# Output of a DFT surrogate for known or invented materials

We ran ML-HSE06 on BiCl$_{2}$·6H$_{2}$O (C2/m) and found that its estimated E$_{g}$ is 5.10 eV.

We ran ML-HSE06 on MnSn$_{6}$Ge$_{2}$Se$_{8}$S$_{3}$ (P2$_{1}$/m) and found that its estimated E$_{g}$ is 0.99 eV.